## a-Al0.5Hf0.5O1.07P0.46/Si stack
ML-r2SCAN with hybrid band edges results
remark: a learned potential made the glass; this method failed a lab check
electron barrier: 1.06 eV